a-Se<sub>70</sub>S<sub>12</sub>Ge<sub>8</sub>As<sub>5</sub>Sb<sub>5</sub> by ML-r2SCAN+D3 (remark: a learned potential made the glass) → formation energy -0.02 eV atom⁻¹
a-Al<sub>0.51</sub>Si<sub>0.49</sub>O<sub>1.45</sub>N<sub>0.2</sub> by ML-DFT (r2SCAN) (remark: a learned potential made the glass) → formation energy -2.74 eV atom⁻¹
a-Si<sub>0.75</sub>Mg<sub>0.14</sub>Y<sub>0.11</sub>O<sub>0.96</sub>N<sub>0.56</sub> by ML-DFT (r2SCAN) (remark: a learned potential made the glass) → formation energy -2.25 eV atom⁻¹
a-Al<sub>0.5</sub>Si<sub>0.33</sub>Ta<sub>0.17</sub>O<sub>1.31</sub>N<sub>0.35</sub> by ML-DFT (r2SCAN) (remark: a learned potential made the glass) → formation energy -2.56 eV atom⁻¹
a-As<sub>47</sub>S<sub>41</sub>Ga<sub>12</sub> by ML-r2SCAN+D3 (remark: a learned potential made the glass) → formation energy -0.17 eV atom⁻¹
a-Te<sub>54</sub>Ge<sub>46</sub> by ML-r2SCAN+D3 (remark: a learned potential made the glass) → formation energy 0.05 eV atom⁻¹
a-Te<sub>70</sub>Ge<sub>18</sub>Sb<sub>12</sub> by ML-r2SCAN+D3 (remark: a learned potential made the glass) → formation energy 0.05 eV atom⁻¹
amorphous Ge24As63S13 by ML-r2SCAN+D3 (remark: a learned potential made the glass) → formation energy 0.01 eV atom⁻¹